Neural-network predictions for real and hypothetical materials

Compound, Space group, Case, Method, Result
K2Na3H5Se5, R3m, -, ML-r2SCAN+rVV10, mean κ_lat at 300 K with no phonon–isotope scattering (r2SCAN phonon BTE) 0.65 W/m-K
silver scandium telluride (AgScTe2), P3m1, -, ML-DFT (r2SCAN), mean κ_lat at 300 K with no phonon–isotope scattering (r2SCAN phonon BTE) 0.99 W/m-K
sodium phosphide (Na3P), Fm-3m, temperature: 300, ML-DFT (r2SCAN), mean κ_lat at 300 K with no phonon–isotope scattering (r2SCAN phonon BTE) 1.27 W/m-K
zinc scandium aluminum oxide (Zn2ScAlO5), P63/mmc, temperature: 300, ML-DFT (r2SCAN), mean κ_lat at 300 K with no phonon–isotope scattering (r2SCAN phonon BTE) 22.9 W/m-K
P4Se3S3, P21/c, -, ML-r2SCAN+rVV10, mean κ_lat at 300 K with no phonon–isotope scattering (r2SCAN phonon BTE) 1.48 W/m-K
calcium indium oxide (CaIn2O4), Fd-3m, at 300 kelvin, ML-r2SCAN+U, κL (isotopically pure) 15.1 W/m-K
Gd3YO6, Cmcm, temperature: 300, ML-DFT (r2SCAN), mean κ_lat at 300 K with no phonon–isotope scattering (r2SCAN phonon BTE) 9.3 W/m-K
potassium praseodymium bromide (K2PrBr5), Pnma, at 300 kelvin, ML-r2SCAN+rVV10, κL (isotopically pure) 0.54 W/m-K
Bi2OsO6, P-1, at 300 K, ML-DFT (r2SCAN), κL (isotopically pure) 2.57 W/m-K
Mn4Fe4SeS3O4, Pm, at 300 kelvin, ML-DFT (r2SCAN), κL (isotopically pure) 3.16 W/m-K
Hg2Pb3F10, P42/mnm, at 300 K, ML-r2SCAN+U, κL (isotopically pure) 0.81 W/m-K
strontium calcium gallium fluoride (SrCaGa2F10), P21/c, at 300 kelvin, ML-r2SCAN+U, κL (isotopically pure) 1.33 W/m-K
calcium silver arsenide (CaAgAs), P63/mmc, at 300 kelvin, ML-DFT (r2SCAN), κL (isotopically pure) 1.64 W/m-K
copper cadmium gallium sulfide (CuCd2GaS4), I-4, -, ML-r2SCAN+rVV10, mean κ_lat at 300 K with no phonon–isotope scattering (r2SCAN phonon BTE) 6.0 W/m-K
RaLa2Si2O7Br2, Imm2, at 300 kelvin, ML-DFT (r2SCAN), κL (isotopically pure) 1.51 W/m-K
Li2In2GeSe6, Cc, at 300 kelvin, ML-DFT (r2SCAN), κL (isotopically pure) 1.59 W/m-K
CdHgNI, Pna21, -, ML-DFT (r2SCAN), mean κ_lat at 300 K with no phonon–isotope scattering (r2SCAN phonon BTE) 0.59 W/m-K
Mg16Mn2V4S16O9, P-1, at 300 kelvin, ML-r2SCAN+U, κL (isotopically pure) 4.1 W/m-K
Li2GeS3, Cmc21, at 300 kelvin, ML-DFT (r2SCAN), κL (isotopically pure) 6.1 W/m-K
GaSbO4·H2O, P-1, temperature: 300, ML-DFT (r2SCAN), mean κ_lat at 300 K with no phonon–isotope scattering (r2SCAN phonon BTE) 8.9 W/m-K
GeS2, I-4m2, at 300 kelvin, ML-r2SCAN+rVV10, κL (isotopically pure) 9.6 W/m-K
Rb2NaSiGeSb3, P1, at 300 K, ML-DFT (r2SCAN), κL (isotopically pure) 0.37 W/m-K
zinc beryllium oxide (Zn3BeO4), Pmn21, -, ML-DFT (r2SCAN), mean κ_lat at 300 K with no phonon–isotope scattering (r2SCAN phonon BTE) 21.7 W/m-K
Ca3GeSe3S, Pmn21, at 300 K, ML-DFT (r2SCAN), κL (isotopically pure) 2.51 W/m-K
Ba3Li3FeSiB12O26, P-1, at 300 kelvin, ML-DFT (r2SCAN), κL (isotopically pure) 2.80 W/m-K
PmP2O6Br, C2/m, at 300 kelvin, ML-DFT (r2SCAN), κL (isotopically pure) 1.87 W/m-K
Li2ZnSiO4, I212121, -, ML-DFT (r2SCAN), mean κ_lat at 300 K with no phonon–isotope scattering (r2SCAN phonon BTE) 12.5 W/m-K
Ca2TiFe2BO8, P21/c, at 300 kelvin, ML-r2SCAN+U, κL (isotopically pure) 4.3 W/m-K
sodium oxide (Na2O3), P42mc, at 300 kelvin, ML-r2SCAN+rVV10, κL (isotopically pure) 2.06 W/m-K
cesium scandium telluride (CsScTe2), R-3m, -, ML-r2SCAN+rVV10, mean κ_lat at 300 K with no phonon–isotope scattering (r2SCAN phonon BTE) 2.31 W/m-K
CdAl4As4Se, C2/m, at 300 kelvin, ML-DFT (r2SCAN), κL (isotopically pure) 9.6 W/m-K
lanthanum zinc arsenide (LaZn3As3), P63/mmc, temperature: 300, ML-DFT (r2SCAN), mean κ_lat at 300 K with no phonon–isotope scattering (r2SCAN phonon BTE) 2.72 W/m-K